Machine-learned estimates follow: all values approximate what the named method would give, and none is a calculation or measurement. Some random noise has been added.

For an interface between CoSi and Ge(001) containing the Zn_Ge substitutional defect (remark: an idealized interface), we find the ML-r2SCAN interfacial dopant segregation energy to be -0.9 eV.
Turning to an interface between ScNiSi and Si(111) containing a single Hf interstitial (remark: an idealized interface), the ML-r2SCAN interface segregation energy (lowest-energy interface site minus semiconductor bulk site) amounts to -1.0 eV.
Modelling one N atom in place of a host Si atom where Yb3Ge5 meets Si(111) (remark: an idealized interface) with ML-r2SCAN, one finds that the segregation energy (best interface site versus semiconductor bulk, negative values favour pile-up) is -1.8 eV.
The ML-r2SCAN prediction for the segregation energy (dopant energy at the best interface site minus that inside the semiconductor) of the Au (fcc)/Si(110) heterointerface hosting a single Fe interstitial (remark: an idealized interface) is about -1.3 eV.
Note that the ML-r2SCAN bulk-to-interface transfer energy (dopant energy at the best interface site minus that in the semiconductor) for Mg on the Ge sublattice sitting between the Sr film and the Ge(111) surface (remark: an idealized interface) is -0.2 eV.
In the ML-r2SCAN description of Be substituting for Si at the interface of Zr5Ge3 (Mn5Si3 type) on SiGe(001) (remark: an idealized interface), the best-site segregation energy (interface minus semiconductor interior) is about -1.3 eV.
Here the solute segregation energy (energy with the dopant at its preferred interface site less that with it in the semiconductor) for substitutional B where amorphous ScTaO4 meets Si(001) (remark: an idealized interface; a learned potential made the glass) is given by ML-r2SCAN as 0.3 eV.
For Sb substituting for Si in the interfacial region of BaSi6 (relaxed from COD 8103027)/Si(001) (remark: an idealized interface), ML-r2SCAN gives the segregation energy (minimum dopant energy over interface sites minus its energy within the semiconductor) as about -1.5 eV.
Checked the ML-r2SCAN segregation energy for the Mg/Si(111) interface with Be on a host lattice site (remark: an idealized interface) and got -1.3 eV.
Turning to Zn on the Si sublattice located at the Si(110)/ScGe (CrB type) boundary (remark: an idealized interface), the ML-r2SCAN interfacial dopant segregation energy amounts to -2.3 eV.
Density functional theory with ML-r2SCAN puts the best-site segregation energy (interface minus semiconductor interior) for Pd on SiGe(001) with Be occupying one Si site at the interface (remark: an idealized interface) at about -1.3 eV.
Within ML-r2SCAN, the dopant segregation energy (best interface site relative to the semiconductor interior, negative if the interface is preferred) for Bi substituting for Si where Ir2Si meets Si(110) (remark: an idealized interface) comes to -1.08 eV.
